# Estimates from a network trained on simulations (not simulated directly)

Crystal & Functional & Remark & Electron barrier [eV] \\
\hline
I41/amd Mo2N(001) on Pmc21 AlInN2(100) [wurtzite (11-20)] & ML-r²SCAN+rVV10 with HSE06 band edges & this method failed a lab check & 0.46 \\
face-centered cubic Pt(100) on top of orthorhombic Sr3P4(010) & ML-r²SCAN+rVV10 with HSE06 band edges & this method failed a lab check & 0.73 \\
TiSi2(111) [Fddd] on top of orthorhombic BaB2Se6(001) & ML-r²SCAN+rVV10 with HSE06 band edges & this method failed a lab check & 1.24 \\
Im-3m Mo(100) on Pmc21 ScAlN2(100) [wurtzite (11-20)] & ML-r²SCAN+rVV10 with HSE06 band edges & this method failed a lab check & 1.64 \\
face-centered cubic Pt(111) on top of monoclinic ScTaO4(010) & ML-r²SCAN+rVV10 with HSE06 band edges & this method failed a lab check & 2.40 \\
cubic ZrN(100) on top of hexagonal perovskite Ba5Nb4O15(0001) & ML-r²SCAN+rVV10 with HSE06 band edges & this method failed a lab check & 0.37 \\
P213 CoSi(110) on Pmc21 InGaN2(010) [wurtzite (10-10)] & ML-r²SCAN+rVV10 with HSE06 band edges & this method failed a lab check & -0.08 \\
orthorhombic Cu3Ge(001) on top of wurtzite NiO(10-10) & ML-r²SCAN+rVV10 with HSE06 band edges & this method failed a lab check & 1.46 \\